These notes report only estimates from a machine-learned model of what the named methods would give, not calculations or measurements. Some random noise has been added.

For reference, the surrogate r2SCAN+rVV10 relaxed separation work for Ag(111) on X1 oxyorthosilicate-type La2SiO5(-101) with carbon at 6.9 atoms per nm² trapped beneath the film (remark: this method failed a lab check: a work of adhesion's change between two substrates) is about 0.20 J/m^2.
The predicted interfacial work of separation (both surfaces relaxed, impurity retained by the one that binds it more strongly) for Co(0001) on zircon-type ZrSiO4(100) with boron at a coverage of 2/3 ML trapped beneath the film (remark: this method failed a lab check: a work of adhesion's change between two substrates), using surrogate r2SCAN+rVV10, is 1.5 J/m^2.
Entry for Si on O's site next to interstitial Sc in β-Ga2O3 (C2/m): surrogate DFT-HSE06 E_bind (neutral defects, energy released on pairing) = 0.03 eV.
Surrogate DFT-HSE06 binding energy (drop in energy from two distant neutral defects to one neutral pair) for arsenic occupying one Mo site and the Mg_Te substitutional defect side by side in 1L-MoTe2: about 1.68 eV.
The entry for manganese at an interstitial site at the interface that Si(111) forms with V3Ge (remark: an idealized interface) records the surrogate DFT-r2SCAN dopant segregation energy (positive if the dopant prefers the semiconductor interior to every interface site) as -3.0 eV.
